Machine-learning estimates, not calculations

Calculations on Cmcm NiB(111) on P21/m ZrTe3(001) with estimated r2SCAN+rVV10 yield an ideal work of separation of 0.7 J/m^2.
Calculations on Cr(110) on Si3N4(10−10) (α-silicon nitride structure) with estimated r2SCAN+rVV10 (remark: this method failed its lab check) yield an ideal work of separation of 2.65 J/m^2.
With estimated r2SCAN+rVV10, we obtain for a film of hexagonal Ru(10-10) on cubic Cu2O(110) (remark: this method failed a lab check: work of separation) an ideal work of separation of 2.77 J/m^2.
With estimated r2SCAN+rVV10, we obtain for Fm-3m SrS(100) on R-3 CaSnF6(11-20) an ideal work of separation of 0.69 J/m^2.
Calculations on a film of orthorhombic SrSn(111) on cubic ScPtSb(100) with estimated r2SCAN+rVV10 (remark: this method failed a lab check: work of separation) yield an ideal work of separation of 1.3 J/m^2.
With estimated r2SCAN+rVV10, we obtain for a film of cubic Pb(100) on 4H SiC(11-20) (remark: this method failed a lab check: work of separation) an ideal work of separation of 1.29 J/m^2.
With estimated r2SCAN+rVV10, we obtain for a film of rhombohedral LaCuO3(01-12) on cubic Ag2O(100) (remark: this method failed a lab check: work of separation) an ideal work of separation of 1.52 J/m^2.
Calculations on a film of monoclinic Cu6Sn5(100) on tetragonal Nb3Si2(100) with estimated r2SCAN+rVV10 yield an ideal work of separation of 2.83 J/m^2.
Calculations on a film of orthorhombic Pd7Se4(110) on hexagonal ZrNi3(10-10) with estimated r2SCAN+rVV10 yield an ideal work of separation of 3.27 J/m^2.
With estimated r2SCAN+rVV10, we obtain for a film of cubic Mg3NF3(100) on cubic NbRuSb(110) an ideal work of separation of 1.02 J/m^2.
Calculations on a film of orthorhombic GeS(001) on cubic AlSb(110) with estimated r2SCAN+rVV10 yield an ideal work of separation of 0.44 J/m^2.
With estimated r2SCAN+rVV10, we obtain for R3m MoS2(0001) on R-3m Sb2Te3(0001) an ideal work of separation of 0.27 J/m^2.
Calculations on Zr(0001) on Sr-ended SrHfO3(010) (orthorhombic perovskite structure) with estimated r2SCAN+rVV10 (remark: this method failed a lab check: a work of adhesion's change between two substrates) yield an ideal work of separation of 1.62 J/m^2.
Calculations on a film of orthorhombic CoGe2(201) on orthorhombic LaRh(010) with estimated r2SCAN+rVV10 yield an ideal work of separation of 2.3 J/m^2.
Calculations on a film of monoclinic TaS3(10-1) on cubic CeO2(111) with estimated r2SCAN+rVV10 (remark: this method failed a lab check: work of separation) yield an ideal work of separation of 0.35 J/m^2.
With estimated r2SCAN+rVV10, we obtain for a film of rhombohedral RbHoSe2(10-14) on cubic CdS(110) an ideal work of separation of 0.62 J/m^2.